# Approximate values from a learned model for known or invented materials (not calculations)

Q: What does ML-r2SCAN with HSE06's shift give for amorphous Si0.58Pb0.42O1.58 (remark: a learned potential made the glass; this method failed a lab check)?
A: The index of refraction at 633 nm is 1.848.